Estimates, from a fitted model

# ML-estimated refractive index; ML-estimated Debye temperature θ_D [K]; ML-estimated melting point [K]; ML-estimated thermal conductivity [W/(m K)]
Na3Cs3Al2F12: 1.41 305 1000 1.16
Tl2Br4O11: 1.91 182 530 1.38
Cs0.94Na0.06FeS2O8: 1.70 343 1000 2.78
V0.8832As0.0368Sb0.92O4: 2.10 482 1500 5.1
Ca0.38Zn0.2325Sr0.0775Ba0.31F2: 1.48 343 1300 1.30
BaNa2C2O6: 1.60 335 1100 1.44
KNaTeO4: 1.61 326 1200 2.17
Zn0.029Hf0.029Al0.5652Ga0.3768P: 2.92 451 1700 13.4
monoclinic CaTiIr2O7 (C2): 2.41 394 1600 3.58
Lu0.89Y0.11VO4: 2.02 414 2000 6.9
Ba5CdO6: 2.02 279 1800 1.00
Rb2Cr3Zn2O12: 1.88 279 950 1.68
Mg2AsI7: 2.41 132 620 0.59
K4Pd2ClF11: 1.50 227 700 1.00
CaSn(BiO3)2: 2.29 323 1600 1.73
MgSc2O4: 1.90 677 2600 11.5
Cs3MnPSiO7: 1.65 270 1200 1.01
Cs3CuBr5: 1.76 110 750 0.61
triclinic NaBGe3O8 (P-1): 1.69 470 1300 2.68
MgNiF4: 1.44 530 1500 6.0
MgH4NF3: 1.39 499 660 3.45
V2MgZnO7: 1.99 426 1200 2.41
InBiCdO4: 2.23 295 1400 2.34
K3AgS2O8: 1.55 282 950 1.07
orthorhombic Nd2SnO2S3 (Pnma): 2.53 303 1600 1.74
NbSe(AsSe4): 3.34 186 870 1.33
Sr3Ga2H12O12: 1.63 401 920 1.49
Rb2NaScCl6: 1.63 231 990 1.11
SrZnAsF: 2.70 323 1500 2.32
NaTb(MoO4)2: 1.96 344 1400 2.74
KGaBr4: 1.71 131 570 0.62
NaBe2F5: 1.30 422 810 3.55